Rough figures, taken from calculations and perturbed at random

Crystal  Symmetry  Case  Method  Remark  Result
quartz-type GeO2  -  F_O-V_O pair in the +1 charge state  approximate r2SCAN  -  kinetic barrier to long-range diffusion (in all three dimensions) 3.1 eV
4H-SiC  P6_3mc, No. 186  interstitial vanadium diffusion, neutral charge state, unpaired electrons: 1  approximate HSE06  The lowest form's or the saddle's largest moves, in the smaller cell and then in HSE06, add up to over 0.8 Å, so HSE06's value is less sure  migration barrier within the (0 0 1) plane 3.11 eV
HfO2  P21/c  migration of interstitial palladium, monoclinic, charge +2  approximate r2SCAN  -  hopping barrier for long-range diffusion (within the (1 0 0) plane) 3.55 eV
wurtzite BeO  -  interstitial Ga carrying total charge +3  approximate r2SCAN  -  migration enthalpy (within the (0 0 1) plane) 2.24 eV
HfZrO4  Pc  interstitial Co diffusion, ordered ferroelectric, charge +3  approximate r2SCAN  At the highest saddle the closed shell isn't the lowest electronic state; If the spin changes on the way, to 2 unpaired electrons, the barrier in r2SCAN in the smaller cell could be as low as 3.18 eV; If the spin changes on the way, to 4 unpaired electrons, the barrier in r2SCAN could be as low as 2.86 eV; If the spin changes on the way, to 4 unpaired electrons, the barrier in HSE06 could be as low as 2.88 eV  hopping barrier for long-range diffusion (along [1 0 0]) 3.68 eV
TiO2  I41/amd  Ag migration by the interstitial mechanism, anatase, charge +2, unpaired electrons: 1  approximate HSE06  -  hopping barrier for long-range diffusion (in all three dimensions) 0.65 eV